a (11$\bar{2}$1)-oriented Au$_{2}$NbTi$_{3}$C$_{2}$ surface (#156) was studied in ML-r2SCAN, where its workfunction equals 3.94 eV. Within ML-r2SCAN, a (01$\bar{1}$2)-oriented Zr$_{2}$Mo$_{5}$ surface (#166) is found to have a workfunction of 3.69 eV.